Properties predicted by machine learning:

When CdAsF$_7$ (Imma) is calculated with ML-r2SCAN + SOC, the conduction spin splitting coefficient α is 0.000 eV Å.
When Sn$_4$Ba$_4$O$_{11}$ (P1) is calculated with ML-r2SCAN + SOC, the conduction spin splitting coefficient α is 0.102 eV Å.
When PmP$_2$O$_6$Br (I4/mmm) is calculated with ML-r2SCAN + SOC, the conduction spin splitting coefficient α is 0.000 eV Å.
When YInGeSeS2 (C2/m) is calculated with ML-r2SCAN + SOC, the conduction spin splitting coefficient α is 0.000 eV Å.
When SrLa2Ga2ZrN6 (Cc) is calculated with ML-r2SCAN + SOC, the conduction spin splitting coefficient α is 0.070 eV Å.
We ran ML-r2SCAN + SOC on AlLaRa$_2$AsI$_7$ (P-1) and found that its conduction spin splitting coefficient α is 0.000 eV Å.
When C$_{10}$H$_{12}$F$_6$NO$_2$Cu (P-1) is calculated with ML-r2SCAN + SOC, the conduction spin splitting coefficient α is 0.000 eV Å.
We ran ML-r2SCAN + SOC on LaLiAsH (P4/nmm) and found that its conduction spin splitting coefficient α is 0.000 eV Å.